Sm2Ir2Mg (P4/mbm), (201) surface
functional: ML-RPBE
adsorption energy of OH by RPBE: -1.4 eV